{"formula": "PoP2S6", "sg": "C2", "xc": "ML-r2SCAN+rVV10 shifted to the HSE06 gap", "η_max of an ideal 0.5 μm thick solar cell (direct transitions only) [%]": 9.9}
{"formula": "AlVO4", "sg": "Pmn21", "xc": "ML-r2SCAN+U shifted to the HSE06 gap", "η_max of an ideal 0.5 μm thick solar cell (direct transitions only) [%]": 0.6}
{"formula": "monoclinic NaPb₂LaCl₈", "sg": "P2/m", "xc": "ML-r2SCAN+rVV10 shifted to the HSE06 gap", "η_max of an ideal 0.5 μm thick solar cell (direct transitions only) [%]": 0.0}
{"formula": "As3RhO6", "sg": "R-3", "xc": "ML-r2SCAN shifted to the HSE06 gap", "η_max of an ideal 0.5 μm thick solar cell (direct transitions only) [%]": 1.5}
{"formula": "monoclinic Na₂OsF₄I₂", "sg": "C2/m", "xc": "ML-r2SCAN+rVV10 shifted to the HSE06 gap", "η_max of an ideal 0.5 μm thick solar cell (direct transitions only) [%]": 7.9}
{"formula": "rhombohedral Fr₃Tl₃MnBr₈", "sg": "R3̄m", "xc": "ML-r2SCAN+U+rVV10 shifted to the HSE06 gap", "η_max of an ideal 0.5 μm thick solar cell (direct transitions only) [%]": 0.0}
{"formula": "orthorhombic C₄H₇CuO₅", "sg": "Cmcm", "xc": "ML-r2SCAN+rVV10 shifted to the HSE06 gap", "η_max of an ideal 0.5 μm thick solar cell (direct transitions only) [%]": 0.0}
{"formula": "monoclinic V₂CoRhSi₂", "sg": "Pm", "xc": "ML-r2SCAN shifted to the HSE06 gap", "η_max of an ideal 0.5 μm thick solar cell (direct transitions only) [%]": 20.4}
{"formula": "triclinic MnCoFe₂Ti₃(PO₄)₆", "sg": "P1", "xc": "ML-r2SCAN+U shifted to the HSE06 gap", "η_max of an ideal 0.5 μm thick solar cell (direct transitions only) [%]": 16.5}
{"formula": "Ga2P3TeF12", "sg": "Cc", "xc": "ML-r2SCAN+U shifted to the HSE06 gap", "η_max of an ideal 0.5 μm thick solar cell (direct transitions only) [%]": 12.3}
{"formula": "triclinic Cs₇Na₇ZrPa₇I₂F₄₂", "sg": "P1̄", "xc": "ML-r2SCAN+rVV10 shifted to the HSE06 gap", "η_max of an ideal 0.5 μm thick solar cell (direct transitions only) [%]": 7.9}
{"formula": "tetragonal CsAg", "sg": "I4₁/acd", "xc": "ML-r2SCAN shifted to the HSE06 gap", "η_max of an ideal 0.5 μm thick solar cell (direct transitions only) [%]": 20.6}
{"formula": "trigonal TlCaSbBr₆", "sg": "P312", "xc": "ML-r2SCAN+rVV10 shifted to the HSE06 gap", "η_max of an ideal 0.5 μm thick solar cell (direct transitions only) [%]": 2.0}
{"formula": "Te3H40SeO32", "sg": "P-421c", "xc": "ML-r2SCAN+rVV10 shifted to the HSE06 gap", "η_max of an ideal 0.5 μm thick solar cell (direct transitions only) [%]": 0.0}
{"formula": "orthorhombic Zn₃TeSe₂", "sg": "Fdd2", "xc": "ML-r2SCAN+rVV10 shifted to the HSE06 gap", "η_max of an ideal 0.5 μm thick solar cell (direct transitions only) [%]": 15.7}
{"formula": "RbPbIBr2", "sg": "P4/mbm", "xc": "ML-r2SCAN shifted to the HSE06 gap + spin-orbit coupling", "η_max of an ideal 0.5 μm thick solar cell (direct transitions only) [%]": 26.1}